Estimates, from a fitted model

Product: neodymium iron gallium oxide (NdFe0.7Ga0.3O3)
ML-estimated zero-frequency dielectric constant: 44.1
Product: NiTeMoO6
ML-estimated zero-frequency dielectric constant: 10.6
Product: Sr4B2SN4
ML-estimated zero-frequency dielectric constant: 13.7
Product: Na4SO5
ML-estimated zero-frequency dielectric constant: 7.0
Product: GdNaTi2O6
ML-estimated zero-frequency dielectric constant: 172
Product: MgH8C2Mo2N2O4
ML-estimated zero-frequency dielectric constant: 4.90
Product: lithium silver molybdenum oxide (LiAgMoO4)
ML-estimated zero-frequency dielectric constant: 10.1
Product: copper cobalt niobium sulfide (Cu3CoNb2S9)
ML-estimated zero-frequency dielectric constant: 9.3